Output of a DFT surrogate for materials that may not exist (not simulated directly).

ML-r2SCAN meta-GGA run on stack with a mixed oxide of boron (50%) and holmium (50%) between amorphous SiO2 and amorphous HfO2 (remark: a learned potential made the glass; this method failed a lab check; the HfO2 is largely crystalline) finished: change in threshold voltage = -0.237 V
ML-HSE06+SOC run on Ge0.34375Si0.65625/Ge0.1875Si0.8125 heterojunction on a (110) Si substrate (remark: this method failed a lab check) finished: valence band step from the second layer to the first layer = 0.17 eV
ML-r2SCAN+rVV10 run on Mg3VCl8(10-11) slab (R-3m) finished: ionization potential (IP) = 5.53 eV
ML-r2SCAN+rVV10 with HSE06 band edges run on P4/nmm AcOCl(001) on Fd-3m Ge(100) finished: valence band step from the substrate to the film = -3.33 eV
ML-r2SCAN meta-GGA run on Fe3Sn2Te2 (R-3m), (0001) surface finished: specific surface energy = 0.22 J m⁻²
ML-r2SCAN with HSE06 band edges run on Fe3Si in contact with Si (001), with segregated In (remark: this method failed a lab check) finished: electron Schottky barrier = 0.50 eV
ML-r2SCAN with HSE06 band edges run on Mg5CdS6 (C2/m), lithium substituting for magnesium, optimal growth conditions for forming the defect (remark: further charges may be stable) finished: energy of defect formation with the Fermi level at the gap centre = -0.38 eV
ML-r2SCAN meta-GGA run on amorphous Ca66Zr23B6Mg5 (remark: a learned potential made the glass) finished: ΔE_f = 0.13 eV/atom
ML-r2SCAN meta-GGA run on Zn4GeSiS4(10-11) slab (R3m) finished: ionization potential (IP) = 5.32 eV
ML-r2SCAN+rVV10 run on amorphous 79.5BaO–20.5Ta2O5 (mol%) (remark: a learned potential made the glass) finished: dens. = 6.23 g/cm3
ML-r2SCAN+rVV10 with HSE06 band edges run on Ga (010) deposited on ZrSiO4 (100) finished: electron Schottky barrier = 1.86 eV
an ML model of the study of adsorption in HSE06+D4 (starting from r2SCAN's structures) run on SbIn2Te3 (P-6m2), (0001) surface finished: HSE06-D4 E_ad of Cl = -0.14 eV
ML-r2SCAN meta-GGA run on YInAu (R-3), (10-11) surface finished: r²SCAN adsorption energy of CO = -1.31 eV
ML-r2SCAN+rVV10 run on Sn4Te(010) slab (Cmcm) finished: specific surface energy = 0.37 J m⁻²
ML-r2SCAN+rVV10 with HSE06 band edges run on Pa-3 RuTe2(100) on R-3 Ba2BiSbO6(01-12) finished: valence band step from the substrate to the film = -0.39 eV
ML-r2SCAN meta-GGA run on Ti3V3C (Fd-3m), neutral titanium vacancy defect, μ_Ti at the Ti-rich limit finished: ΔE_f = 3.44 eV
ML-r2SCAN meta-GGA run on Ti6ZnTe2 (P-62m) finished: room-temperature resistivity = 103 μΩ-cm
ML-PBE0 run on RbScFe2O6 (R-3) (remark: without LO-TO splitting) finished: highest phonon wavenumber at q = 0 (without LO–TO splitting) = 686 cm⁻¹
ML-r2SCAN+rVV10 run on HfHSeBr (R3m) finished: electron effective mass m* = 0.82 m0
ML-r2SCAN meta-GGA run on Sr2ZnIn2 (C2/m) finished: plasma energy ħω_p = 3.09 eV
ML-r2SCAN and HSE06 run on MgGa6Cu2O12 (I4/mmm) finished: ion-clamped dielectric constant = 3.88
ML-r2SCAN+rVV10 run on amorphous 55.6La2O3–41.3HfO2–3.2Ta2O5 (mol%) (remark: a learned potential made the glass) finished: E = 91 GPa
ML-r2SCAN+rVV10 run on Ca8Sb4OF2 (I4/mmm) finished: electron effective mass m* = 0.37 m0
ML-r2SCAN with HSE06 band edges run on CaScBO4 (P2_1/m), terbium substituting for calcium, optimal growth conditions for forming the defect (remark: further charges may be stable) finished: energy of defect formation with the Fermi level at the gap centre = -0.84 eV